ML-DFT-r2SCAN predicts that Na2Ni2USe4 in P-1 has a mean imaginary part of the interband dielectric function from 800 to 2500 nm of 5.0.
ML-DFT-r2SCAN predicts that Pt4RuSn in Cmcm has a mean imaginary part of the interband dielectric function from 800 to 2500 nm of 61.8.
ML-DFT-r2SCAN gives NTbZn in P6_3/mmc a mean imaginary part of the interband dielectric function from 800 to 2500 nm of 18.0.
ML-DFT-r2SCAN predicts that NbPt8Y2 in Amm2 has a mean imaginary part of the interband dielectric function from 800 to 2500 nm of 46.1.